* Sr2CaBiSb (Cmc21), C on Bi's site: ML-HSE06 (remark: further charges may be stable) transition level above valence band (0/-1) 0.7 eV
* Ga7BN8 (Cm, No. 8), substitutional S on the N site (SN): ML-r2SCAN with HSE06 band edges (remark: further charges may be stable) transition level above valence band (0/-1) 3.4 eV
* AgCuIn2S4 (I-4, No. 82), vacancy on the Ag sublattice (VAg): ML-r2SCAN with HSE06 band edges (remark: further charges may be stable) transition level above valence band (0/-1) 0.0 eV
* ZnGeN2 (Pna21), Rh on Ge's site: ML-r2SCAN with HSE06 band edges (remark: further charges may be stable) transition level above valence band (0/-1) 2.5 eV
* GdYS2F2 (P4mm, No. 99), substitutional La on the S site (LaS): ML-r2SCAN with HSE06 band edges (remark: further charges may be stable) transition level above valence band (0/-1) 2.4 eV
* lanthanum oxyfluoride (LaOF) (R-3m, No. 166), substitutional Eu on the La site (EuLa): ML-r2SCAN with HSE06 band edges (remark: further charges may be stable) transition level above valence band (0/-1) 3.9 eV
* Ca2AgZn2P3 (P6_3/mmc, No. 194), H interstitial defect (H_i): ML-HSE06 (remark: further charges may be stable) transition level above valence band (0/-1) 0.1 eV
* strontium thiogallate (SrGa2S4) (P2_1/c, No. 14), Ga interstitial (Ga_i): ML-DD-RSH-CAM (remark: further charges may be stable) transition level above valence band (0/-1) 3.3 eV
* SrSm2TiBi2O9 (R3, No. 146), substitutional vanadium on the Ti site: ML-r2SCAN with HSE06 band edges (remark: further charges may be stable; 4f levels left out) transition level above valence band (0/-1) 2.8 eV
* Si2O (Pn-3m, No. 224), H interstitial defect (H_i): ML-HSE06 (remark: further charges may be stable) transition level above valence band (0/-1) 1.1 eV
* BeZnGe2As4 (I-4, No. 82), vacancy on the As sublattice (VAs): ML-DD-RSH-CAM (remark: further charges may be stable) transition level above valence band (0/-1) 0.5 eV
* Ag3PSe4 (C2), Ag on P's site: ML-r2SCAN+rVV10 with HSE06 band edges (remark: further charges may be stable) transition level above valence band (0/-1) 0.5 eV
* ordered ZnTe0.75Se0.25 (P-43m, No. 215), substitutional F on the Te site (FTe): ML-r2SCAN+rVV10 with HSE06 band edges (remark: further charges may be stable) transition level above valence band (0/-1) 1.4 eV
* yttrium scandate (YScO3) (Ibca, No. 73), substitutional N on the O site (NO): ML-r2SCAN with HSE06 band edges (remark: further charges may be stable) transition level above valence band (0/-1) 2.3 eV
* strontium indium sulfide (SrIn2S4) (Fddd, No. 70), substitutional Li on the Sr site (LiSr): ML-r2SCAN+rVV10 with HSE06 band edges (remark: further charges may be stable) transition level above valence band (0/-1) 0.7 eV
* ErCoC6N6 (P63/mmc), substitutional Dy on the Co site: ML-r2SCAN with HSE06 band edges (remark: further charges may be stable; 4f levels left out) transition level above valence band (0/-1) 5.0 eV